| crystal | symmetry | system | theory | estimated band gap energy at the crystal face [eV] |
|---|---|---|---|---|
| CaMoSiO5 | C2/c | (100) surface | ML-r2SCAN+U | 0.98 |